ML-r2SCAN gives ScPd3Zn2 (Cmmm) a reflectance (λ = 450 nm) of 47.3 %.
ML-r2SCAN gives VRe4Sr5 (P4/nmm) a resistivity × MFP, worst axis of 122 ×10⁻¹⁶ Ω m².